# Estimates from a network trained on simulations for known or invented materials

With ML-DFT (r2SCAN), we obtain for orthorhombic Sc₃CuAg (Ama2, no. 40) a plasma frequency ωp of 2.2 eV.

Calculations on trigonal Sr₆AlSbRhAu₆ (P3̄c1, no. 165) with ML-DFT (r2SCAN) yield a plasma frequency ωp of 2.5 eV.